La2(SeO4)3 [P21/c] was studied in ML-r²SCAN+U and HSE06, where its ε$_{inf}$ equals 2.8.
Within ML-HSE06 hybrid DFT, AlCo$_{2}$BiO$_{6}$ [C2/c] is found to have an ε$_{inf}$ of 4.9.
Al$_{2}$OsAs$_{4}$ [Pc] was studied in ML-r2SCAN meta-GGA, where its electronic dielectric permittivity ε$_{el}$ (r2SCAN meta-GGA) equals 15.
Within ML-HSE06 hybrid DFT, LaLiC$_{2}$O$_{6}$ [C2/c] is found to have an ε$_{inf}$ of 2.8.
Within ML-r2SCAN meta-GGA, Ga$_{2}$BeSe$_{4}$ [I$\bar{4}$2m] is found to have an electronic dielectric permittivity ε$_{el}$ (r2SCAN meta-GGA) of 6.7.
Within ML-HSE06 hybrid DFT, Pb2ZrTiO6 [Pm] is found to have an ε$_{inf}$ of 5.5.
Within ML-r2SCAN meta-GGA, SrLu6Cd2O12 [P1] is found to have an ε$_{inf}$ of 4.1.
Within ML-r2SCAN meta-GGA, ScCuCaTeS$_{2}$ [Cmcm] is found to have an electronic dielectric permittivity ε$_{el}$ (r2SCAN meta-GGA) of 8.